Learned estimates of DFT results for materials that may not exist (not calculations).

When a neutral O vacancy in CaSc4Al6O16 (C2/m) (O-rich) is calculated with ML-r2SCAN, the E_form is 6.6 eV.